RaHfTiO5 [C2/c], neutral O vacancy, O-rich by ML-r2SCAN → defect formation enthalpy ΔHf 6.20 eV